A fitted model's guesses:

* Ama2 Sr2GeSe4(010) on P63/mmc MoTe2(0001): ML-r²SCAN+rVV10 with HSE06 band edges barrier height for holes going from Sr2GeSe4 to MoTe2 0.1 eV
* YZn3Ga2 in C2/m: ML-r²SCAN bulk elastic modulus 84 GPa
* La0.5Bi0.5Sc0.5In0.5O3/CaTiO3 heterojunction, (001) orientation, at the in-plane lattice constant of KTaO3: an ML model of a dielectric-dependent hybrid with spin–orbit coupling (remark: this method failed a lab check) barrier height for electrons going from La0.5Bi0.5Sc0.5In0.5O3 to CaTiO3 -1.0 eV
* SnGeTe2 in Pm, Ga_i: an ML model of the study of a defect (r²SCAN+rVV10, against HSE06's band edges) (remark: further charges may be stable) ΔH_f of the defect at E_F = E_VBM + E_g/2 in its most favorable growth limit 2.0 eV
* amorphous Hf54Ta37Ba9 oxide: ML-r²SCAN (remark: a learned potential made the glass) low-frequency dielectric constant 18
* Ag2HfI2Cl4 in P2/c: ML-r²SCAN+rVV10 hole effective mass 1.4 m_e
* Ba11Fe6O8(AsO3)2(AsO4)6(0001) in R-3m, from the bulk band edges: ML-r²SCAN+U+rVV10 IP 3.9 eV
* V2C in P-3m1, neutral C vacancy, C-rich: ML-r²SCAN defect formation enthalpy ΔH_f 2.9 eV
* W(110) on PdSi(111) (MnP structure): ML-r²SCAN+rVV10 (remark: this method failed a lab check) reversible work per unit area to separate the interface into two free surfaces 4.1 J/m²
* ZnGa2SiAs4 in I-42m, Cr_Zn: ML-r²SCAN with HSE06 band edges (remark: further charges may be stable) (+1/0) defect level above the top of the valence band 0.3 eV
* Sr2Cu2US5 in C2/m: ML-r²SCAN shear modulus 32 GPa
* VRh3(110) [Pm-3m] contact to La2TiO5(010) [Pnma], coincidence cell 2: ML-r²SCAN+rVV10 with HSE06 band edges (remark: this method failed a lab check) n-type Schottky barrier height 1.2 eV
* InSiBiSb3S9 in Cm, F on S's site, in the growth that favours it most: ML-r²SCAN+rVV10 with HSE06 band edges (remark: further charges may be stable) midgap formation energy 0.3 eV
* ML SnS/Re(10-10) interface: ML-r²SCAN+rVV10 unrelaxed interfacial cleavage energy 3.1 J/m²
* amorphous aluminum-arsenic-selenium (5 at.% Al, 25 at.% As and 70 at.% Se): ML-r²SCAN+D3 (remark: a learned potential made the glass) estimated band gap excluding tail states 1.6 eV
* ZnCu2SiSe4 in P3121: ML-r²SCANh (remark: without LO-TO splitting) maximum zone-center phonon frequency (no LO-TO splitting) 433 cm^-1
* amorphous Si68B21La11 oxynitride with 47% N: ML-r²SCAN+rVV10 (remark: a learned potential made the glass) ΔE_form -2.0 eV atom⁻¹
* β-(AlxGa1−x)2O3 (x = 0.25)/β-Al0.5In0.25Ga1.25O3 heterojunction, (010) orientation, at the in-plane lattice constant of β-Al0.5Ga1.5O3: an ML model of a dielectric-dependent hybrid with spin–orbit coupling (remark: this method failed a lab check) barrier height for holes going from β-Al0.5Ga1.5O3 to β-Al0.5In0.25Ga1.25O3 -0.1 eV
* Cu2HfRuS5 in R3m: ML-r²SCAN+rVV10 shear modulus 38 GPa
* La3Ag2(105) in I4/mmm: ML-r²SCAN surface formation energy 0.8 J/m²
* In3AlN4 in Pm, V_N: ML-HSE06 (remark: further charges may be stable) (+1/0) defect level above the top of the valence band 1.5 eV
* NaGdO2 in R-3m: ML-HSE06 electronic contribution to the dielectric constant 3.3
* alpha-Zr(SO4)2, S_i, in the growth that favours it most: ML-r²SCAN with HSE06 band edges (remark: further charges may be stable) midgap formation energy 3.6 eV
* InAs/In0.75Al0.0625Ga0.1875As heterojunction, (110) orientation, at the in-plane lattice constant of InP: ML-HSE06 with spin–orbit coupling (remark: this method failed a lab check) barrier height for electrons going from InAs to In0.75Al0.0625Ga0.1875As 0.1 eV
* amorphous tungsten-iron-aluminum-hydrogen (37 at.% W, 35 at.% Fe, 8 at.% Al and 20 at.% H): ML-r²SCAN (remark: a learned potential made the glass) ΔE_form 0.2 eV atom⁻¹
* PdF4(100) [Fdd2] covered by SrTa2O6(100) [Pnma]: ML-r²SCAN+rVV10 with HSE06 band edges barrier height for holes going from SrTa2O6 to PdF4 0.7 eV
* La3In4As(001) in Cmcm: ML-r²SCAN workfunction 3.5 eV
* amorphous In23.6Zn10.2Sn6.9O59.3: ML-r²SCAN+rVV10 (remark: a learned potential made the glass) E 109 GPa
* Rh2Sn/Ge(110) interface: ML-r²SCAN interfacial energy 0.0 J/m²
* InxGa1−xAs (x = 0.6875)/HgxCd1−xS (x = 0.3125) heterojunction, (001) orientation, at the in-plane lattice constant of InP: ML-HSE06 with spin–orbit coupling (remark: this method failed a lab check) barrier height for electrons going from In0.6875Ga0.3125As to Hg0.3125Cd0.6875S -0.1 eV
* Zr2Al3Cd3Cu16 in Cmmm, (010) surface: ML-r²SCAN workfunction 4.2 eV
* TaN-terminated TaN(10−11) (tungsten carbide structure)/Rh(111) interface: ML-r²SCAN+rVV10 (remark: this method failed a lab check) reversible work per unit area to separate the interface into two free surfaces 4.2 J/m²